# Machine-learning estimates for known or invented materials (not calculations)

Crystal  Space group  Functional  Electron effective mass [m_e]
Sr<sub>4</sub>Sb<sub>3</sub>AsS<sub>16</sub>Cl<sub>8</sub>  P-1, #2  ML-r2SCAN+rVV10  2.76